Estimated by a model fitted to DFT

crystal; case; functional; remark; ε(-3/-4) above the valence band maximum [eV]
ferroelectric orthorhombic HfO2; B occupying one Hf site and substitutional N on the O site side by side; surrogate HSE06; shallow levels aren't counted; 5.72